Surrogate-model predictions

Pm-3m ZrRu(100) on Pm-3m SrMg(111)
functional: ML-predicted r2SCAN+rVV10
work of separation: 3.3 J/m²

SrSn(111)/NbRh₃(110) junction
functional: ML-predicted r2SCAN+rVV10
work of separation: 2.97 J/m²

Na(110)/Mo₂B(101) interface
functional: ML-predicted r2SCAN+rVV10
remark: this method has passed no lab check, and failed one on pairs that react
work of separation: 1.46 J/m²

hexagonal La(0001)/SrCaSi(101) junction
functional: ML-predicted r2SCAN+rVV10
remark: this method failed a lab check: work of separation
work of separation: 1.44 J/m²

Pm-3m ScAl3(100) on Fd-3m SrPd2(100)
functional: ML-predicted r2SCAN+rVV10
work of separation: 3.28 J/m²

tetragonal HfO₂(001)/BeSiN₂(100) junction
functional: ML-predicted r2SCAN+rVV10
work of separation: 2.42 J/m²

AlPO₄(10-10)/Ag₄SiO₄(110) junction
functional: ML-predicted r2SCAN+rVV10
work of separation: 1.28 J/m²

PtSi(011)/Nb₃S₄(11-20) junction
functional: ML-predicted r2SCAN+rVV10
work of separation: 1.19 J/m²